Task: estimate the ML-HSE06 with spin-orbit coupling where it matters, averaged at 300 K, over all directions result for orthorhombic Ge₃N₅Sc (space group Pnma).
Answer: average hole effective mass (HSE06) 1.7 m_0

Task: estimate the ML-r²SCAN+rVV10 with HSE06 band edges result for Cl incorporated on the S sublattice (ClS) in tetragonal AlPS₄ (space group P4̄2c) (under the most favorable growth conditions for the defect) (remark: further charges may be stable).
Answer: ΔH_f (E_F = E_VBM + E_g/2) 1.5 eV

Task: estimate the ML-optB86b-vdW result for the (001) surface of Y4Ga2S (space group C2/m).
Answer: workfunction 3.1 eV

Q: What does ML-HSE06+SOC give for the junction between In₀.₅Al₀.₀₆₂₅Ga₀.₄₃₇₅As and Ga₀.₁₂₅In₀.₈₇₅P, coherently strained to (001)-oriented InP (remark: this method failed a lab check)?
A: The VBO (In₀.₅Al₀.₀₆₂₅Ga₀.₄₃₇₅As − In₀.₈₇₅Ga₀.₁₂₅P) is 0.4 eV.

Task: estimate the ML-r²SCAN0 result for triclinic Ba₂₄HgO₃₆Zr₅ (space group P1̄).
Answer: formation enthalpy -3.0 eV/atom

Task: estimate the ML-r²SCAN+rVV10 result for Tc(101̄1) grown on HgIn(011̄2) (remark: this method failed a lab check).
Answer: ideal work of separation (W_sep) 2.8 J/m²

Q: What does ML-DFT (r2SCAN) give for a neutral O vacancy (VO) in monoclinic AmBa₂O₆Pt (space group C2/m) (O-rich conditions)?
A: The formation energy is 2.8 eV.

Task: estimate the ML-DFT (r2SCAN) result for monoclinic As₃IrSi₃ (space group Cm).
Answer: electron effective mass m* 0.4 m_0

Task: estimate the ML-DFT (r2SCAN) result for cubic O₆ReSr₂Tm (space group Fm3̄m) (remark: 4f levels left out).
Answer: predicted band-gap energy 0.0 eV

Task: estimate the ML model of a learned potential result for a-Se-Ge-S-As (41 at.% Ge, 10 at.% S and 5 at.% As, balance Se).
Answer: density (d) 4.3 g/cc

Task: estimate the ML-DFT (r2SCAN) result for monoclinic IrNiPt₆ (space group C2/m).
Answer: plasma frequency 4.8 eV

Task: estimate the ML-DFT (PBEsol) result for hexagonal Be₃Ga₂Hf₃Rh (space group P6₃/mmc).
Answer: bulk elastic modulus 144 GPa

Q: What does ML-DFT (r2SCAN) give for monoclinic AgGa₄In₃ (space group Pc)?
A: The predicted band-gap energy is 0.0 eV.

Q: What does ML-DFT (r2SCAN) give for the (100) surface of AgGdTiO4 (space group Pbcm)?
A: The ionization energy is 5.5 eV.

Task: estimate the ML-DFT (r2SCAN) result for orthorhombic GeLa₂Ni₄P₃ (space group Pmm2).
Answer: formation enthalpy -1.0 eV/atom

Task: estimate the ML-DFT (r2SCAN) result for tetragonal LuNbO₄ (space group I4₁/a).
Answer: predicted band-gap energy 4.2 eV